These calculated values have been blurred a little, so none is exact

approximate HSE run on monoclinic HfO2, defect pair of Sn at the Hf position and C at the O position finished: binding energy (C_O^2- + Sn_Hf^0 -> (C_O–Sn_Hf)^2-, isolated defects minus complex) = 1.17 eV